Rough figures, taken from calculations and perturbed at random

With approximate HSE06, we obtain for a complex of a La_Zr substitution and a Ta_Hf substitution in Hf0.5Zr0.5O2 in hafnia's polar orthorhombic form, with Hf and Zr in alternate (001) planes a neutral binding energy of 4.01 eV.

With approximate HSE06, we obtain for substitutional Y on the Al sublattice beside Be at an Al site in wurtzite AlN [P63mc] a fixed-charge binding energy (q = 0) of 0.31 eV.

Calculations on a complex of Ge replacing a Si atom and a vacancy on the C site in 4H-SiC [P63mc] with approximate HSE06 yield a binding energy (attraction positive) for Ge_Si(0) + v_C(-2) → Ge_Si–v_C(-2) of 0.43 eV.

With approximate HSE06, we obtain for the nearest-neighbour configuration of S substituting for O and an extra H atom between lattice sites in wurtzite ZnO a binding energy (positive if they attract) (between neutral defects) of 0.03 eV.

With approximate HSE06, we obtain for the F_O-N_O pair in ferroelectric orthorhombic HfO2 a binding energy (positive if they attract) (F_O(+1) + N_O(-1) → F_O–N_O(0)) of 0.39 eV.

With approximate HSE06, we obtain for Hf occupying one Al site as a nearest neighbour of substitutional Ga on the Al site in θ-Al2O3 [C2/m] a neutral complex dissociation energy of 0.14 eV.

With approximate HSE06, we obtain for the nearest-neighbour pair of Ca occupying one Ga site and Sn substituting for Ga in monoclinic Ga2O3 a binding energy of the neutral pair of 4.41 eV.

Calculations on the In_Si-Zn_Si complex in diamond cubic Si [Fd-3m] with approximate HSE06 yield a neutral-state association energy of 1.22 eV.

Calculations on substitutional Ge on the Zr sublattice paired with Nb on the Zr site in monoclinic ZrO2 with approximate HSE06 yield a binding energy when E_F lies at mid-gap of 0.31 eV.

Calculations on substitutional F on the O site directly beside the Zn_In substitutional defect in bixbyite In2O3 [Ia-3] with approximate HSE06 yield a fixed-charge binding energy for F_O(+1) + Zn_In(0) → F_O–Zn_In(+1) of 0.41 eV.

With approximate HSE06, we obtain for C on N's site next to a vacancy of N in cubic BN (remark: C_N–v_N can rearrange into a lower defect; v_N can rearrange into a lower defect) a binding energy associated with C_N(-1) + v_N(+1) → C_N–v_N(0) of 1.51 eV.

Calculations on Zn on the In sublattice paired with a single Be atom replacing In at nearest-neighbour distance in zinc-blende InP with approximate HSE06 yield a binding energy (positive if they attract) (Be_In(-1) + Zn_In(-1) → Be_In–Zn_In(-2)) of -0.47 eV.

Calculations on Hf on Si's site next to N on O's site in α-quartz SiO2 with approximate HSE06 yield a pair binding energy (Hf_Si(0) + N_O(-1) → Hf_Si–N_O(-1)) of -0.26 eV.

Calculations on the P_Si-Ti_Si pair in β-Si3N4 with approximate HSE06 (remark: some electrons of P_Si–Ti_Si(-4) may be the host's own; P_Si–Ti_Si(-4) may not be converged; some electrons of P_Si(-3) may be the host's own) yield a complex binding energy, P_Si(-3) + Ti_Si(-1) → P_Si–Ti_Si(-4) of -0.68 eV.

With approximate HSE06, we obtain for the nearest-neighbour pair of the N_O substitutional defect and the Ge-on-La substitution in A-La2O3 (remark: Ge_La–N_O(+8) may not be converged; the host may rearrange around N_O(+7); N_O(+7) may not be converged) a complex binding energy, Ge_La(+1) + N_O(+7) → Ge_La–N_O(+8) of 0.57 eV.

Calculations on one Si atom in place of a host Ge atom next to Y on the Ge sublattice in quartz-type GeO2 with approximate HSE06 (remark: Si_Ge–Y_Ge can rearrange into a lower defect; Y_Ge can rearrange into a lower defect) yield a binding energy (attraction positive) for Si_Ge(0) + Y_Ge(-1) → Si_Ge–Y_Ge(-1) of -0.39 eV.